Estimated by a model fitted to DFT

ML-HSE06 run on ordered Hf0.5Zr0.5O2 (Pc), Ta-on-Zr substitution complexed with a W-on-Hf substitution, an ordered alloy (remark: shallow levels aren't counted) finished: acceptor ionization energy (0/−) = 4.63 eV
ML-predicted HSE06 run on monoclinic HfO2, Ba-on-Hf substitution complexed with a La-on-Hf substitution finished: complex binding energy (isolated defects minus complex) for neutral defects = 0.7 eV